Surrogate-model predictions

With estimated r2SCAN meta-GGA, we obtain for migration of the Au interstitial in cuprite dicopper oxide (charge state -1) a migration barrier of 0.5 eV.